formula; space group; method; resistivity ρ at 300 K [μΩ-cm]
Zr3Te4; C2/m; ML-r²SCAN; 121
Tb8YScP3N3; C2/m; ML-r²SCAN; 81